formula; symmetry; case; functional; remark; donor level (+/0) above Ev [eV]
CsAgO; I4/mmm; Sm on Ag's site; ML-HSE06; "further charges may be stable; 4f levels left out"; 2.33
orthorhombic InGaAlSb₃; Imm2, no. 44; Si at the Ga position (SiGa); ML-r²SCAN+rVV10 with HSE06 band edges; further charges may be stable; 0.94